Pd7YBa12 (#148) by ML-DFT-r2SCAN → intraband plasma frequency 1.56 eV
KI(100) [Fm-3m]/Cu2HgSiTe4(001) [I-42m] heterojunction by ML-r2SCAN+rVV10 with HSE06 band edges → valence band offset ΔEv (positive if lower in Cu2HgSiTe4) -1.99 eV
β-Al1.5In0.25Ga0.25O3/β-AlxIn1−xGaO3 (x = 0.75) interface, coherently strained to (010)-oriented β-In0.25Ga1.75O3 by an ML model of a dielectric-dependent hybrid + SOC (remark: this method failed a lab check) → conduction band offset ΔEc (positive if lower in β-Al1.5In0.25Ga0.25O3) -0.43 eV
glassy Ge–Si–Sb–Te–Se (8 at.% Ge, 16 at.% Si, 32 at.% Sb, 29 at.% Te and 15 at.% Se) by ML-r2SCAN+D3 (remark: a learned potential made the glass) → per-atom formation energy -0.01 eV atom⁻¹
AuAgSiSe3 (#14), (11-1) facet by ML-r2SCAN+rVV10 → valence band maximum below the vacuum level 5.74 eV
SnCdV6Al2K2 (#69) by ML-DFT-r2SCAN → ΔEf -0.05 eV atom⁻¹
Tc2Mn3B2 (#141) by ML-DFT-r2SCAN → ΔEf -0.26 eV atom⁻¹
amorphous Si57Mo22Al21 oxide by ML-DFT-r2SCAN (remark: a learned potential made the glass) → total dielectric constant (electronic + ionic) 5.47
KTaO3/NaSbO3 interface, coherently strained to (001)-oriented CaZr0.75Ti0.25O3 by an ML model of a dielectric-dependent hybrid + SOC (remark: this method failed a lab check) → conduction band offset ΔEc (positive if lower in KTaO3) -1.19 eV
Au(111) on BaWO4(101) (scheelite structure) by ML-r2SCAN+rVV10 with HSE06 band edges → n-type Schottky barrier height 3.88 eV
Mn2SrAs2 (#139), (101) facet, from the bulk band edges by ML-DFT-HSE06 → valence band maximum below the vacuum level 4.75 eV
La3In/GaN(000-1) Schottky contact by ML-r2SCAN with HSE06 band edges (remark: this method failed a lab check) → n-type Schottky barrier height 0.73 eV